Surrogate-model predictions for materials that may not exist (not simulated directly):

ML-r²SCAN gives AgCuHfSe$_3$(1 0 0) surface [No. 63] an ionisation energy of 5.3 eV.
ML-r²SCAN gives Ba$_2$Ge$_3$O$_6$(TeO$_3$)$_2$(1 1 0) surface [No. 198] an ionisation energy of 5.9 eV.
ML-r²SCAN predicts that RbBiSiO$_5$(1 0 0) surface [No. 33] has an ionisation energy of 5.8 eV.
ML-r²SCAN gives C$_{10}$H$_{16}$O(0 0 1) surface [No. 4] an ionisation energy of 5.0 eV.
ML-r2SCAN+rVV10 predicts that the (103) surface of AgSr2GaS4 [I-42m] has an ionisation energy of 4.6 eV.
ML-r²SCAN predicts that CdAl$_2$O$_4$(0 1 0) surface [No. 14] has an ionisation energy of 6.7 eV.
ML-r²SCAN gives the (110) surface of LaPdSb [F-43m] an ionisation energy of 3.4 eV.
ML-r²SCAN gives the (10-10) surface of Cs4Ti2Zn3O9 [P-6] an ionisation energy of 3.8 eV.